Learned estimates of DFT results for materials that may not exist (not simulated directly):

[ML-HSE] Zr2N2S (space group Immm, orthorhombic), S antisite on the N site (remark: further charges may be stable): transition level ε(+1/0) measured from the VBM = 2.56 eV
[ML-r2SCAN+rVV10 with HSE06 band edges] molybdenum trisulfide (space group Pnma, orthorhombic), interstitial Mo (remark: further charges may be stable): transition level ε(+1/0) measured from the VBM = 0.84 eV
[ML-DD-RSH-CAM] ordered Cd0.2Zn0.8Se0.8S0.2 (space group Imm2, orthorhombic), Li substitutional on Zn (remark: further charges may be stable): transition level ε(+1/0) measured from the VBM = 0.08 eV
[ML-r2SCAN with HSE06 band edges] barium fluoride (space group Pnma, orthorhombic), La substitutional on Ba (remark: further charges may be stable): transition level ε(+1/0) measured from the VBM = 8.25 eV
[ML-r2SCAN+rVV10 with HSE06 band edges] Gd3Ta12SbO36 (space group P-1, triclinic), interstitial Ta (remark: further charges may be stable): transition level ε(+1/0) measured from the VBM = 3.40 eV
[ML-r2SCAN+rVV10 with HSE06 band edges] Sr2Ge2Se5 (space group P2_1/c, monoclinic), F substitutional on Se (remark: further charges may be stable): transition level ε(+1/0) measured from the VBM = 1.33 eV
[ML-HSE] barium magnesium arsenide (BaMg2As2) (space group P-3m1, trigonal), La substitutional on Ba (remark: further charges may be stable): transition level ε(+1/0) measured from the VBM = 1.67 eV
[ML-HSE] gold tin phosphide (Au3SnP7) (space group P2_1/m, monoclinic), Se substitutional on P (remark: further charges may be stable): transition level ε(+1/0) measured from the VBM = 0.46 eV